Machine-learning estimates for possibly hypothetical materials (not simulated directly):

Calculations on the CdSe/In₀.₅Al₀.₃₁₂₅Ga₀.₁₈₇₅As heterojunction on In₀.₇₅Al₀.₂₅As(001) with ML-HSE06 with spin–orbit coupling (remark: this method failed a lab check) yield a valence band discontinuity ΔEv (positive if higher in CdSe) of -0.67 eV.
Calculations on the AlₓGa₁₋ₓAs (x = 0.625)/Si₁₋ₓGeₓ (x = 0.90625) heterojunction on Hg₀.₃₇₅Mg₀.₆₂₅S(110) with ML-HSE06 with spin–orbit coupling (remark: this method failed a lab check) yield a valence band discontinuity ΔEv (positive if higher in Al₀.₆₂₅Ga₀.₃₇₅As) of -0.96 eV.
Calculations on the GaAs/InₓAl₁₋ₓP (x = 0.375) heterojunction on InP(001) with ML-HSE06 with spin–orbit coupling (remark: this method failed a lab check) yield a valence band discontinuity ΔEv (positive if higher in GaAs) of 0.72 eV.
With ML-HSE06 with spin–orbit coupling, we obtain for In0.1875Ga0.8125As0.125Sb0.875/MgS0.4375Te0.5625 on GaSb(001) (remark: this method failed a lab check) a valence band discontinuity ΔEv (positive if higher in In₀.₁₈₇₅Ga₀.₈₁₂₅As₀.₁₂₅Sb₀.₈₇₅) of 1.60 eV.
With ML-HSE06 with spin–orbit coupling, we obtain for the AlN/In₀.₂₅Al₀.₅₆₂₅Ga₀.₁₈₇₅N heterojunction on GaN(0001) (remark: this method failed a lab check) a valence band discontinuity ΔEv (positive if higher in AlN) of -0.44 eV.
With ML-HSE06 with spin–orbit coupling, we obtain for In0.25Al0.6875Ga0.0625As/Si0.34375Ge0.65625 on Si0.75Ge0.25(001) (remark: this method failed a lab check) a valence band discontinuity ΔEv (positive if higher in In₀.₂₅Al₀.₆₈₇₅Ga₀.₀₆₂₅As) of -0.51 eV.
Calculations on the GaAs/GaAs₁₋ₓSbₓ (x = 0.25) heterojunction on In₀.₁₂₅Ga₀.₈₇₅As(001) with ML-HSE06 with spin–orbit coupling (remark: this method failed a lab check) yield a valence band discontinuity ΔEv (positive if higher in GaAs) of -0.30 eV.
With ML-HSE06 with spin–orbit coupling, we obtain for In0.0625Al0.75Ga0.1875N/In0.0625Al0.3125Ga0.625N on GaN(10−10) (remark: this method failed a lab check) a valence band discontinuity ΔEv (positive if higher in In₀.₀₆₂₅Al₀.₇₅Ga₀.₁₈₇₅N) of -0.27 eV.